Predictions of a model fitted to DFT for possibly hypothetical materials.

| Compound | Space group | System | Theory | Remark | (0/-) CTL above the VBM [eV] |
|---|---|---|---|---|---|
| CdZnS2 | Pmc21 | N on S's site | ML-r²SCAN with HSE06 band edges | further charges may be stable | 0.62 |
| GaBP2Se8 | Pnma, orthorhombic | Zn-for-Ga substitution | ML-r²SCAN with HSE06 band edges | further charges may be stable | 0.63 |